Within ML-r2SCAN meta-GGA, ZnPt2O6(10-10) in P-31m is found to have a γ_surf of 1.1 J/m².